# Machine-learning estimates for possibly hypothetical materials (not simulated directly)

ML-r²SCAN gives Ta2V4Mo3 (Pmc21, #26) a plasma energy ħω_p (r2SCAN) of 5.40 eV.

ML-r2SCAN+rVV10 gives indium-selenium glass (8 at.% In and 92 at.% Se) (remark: a learned potential made the glass) a ρ of 4.47 g/cm3.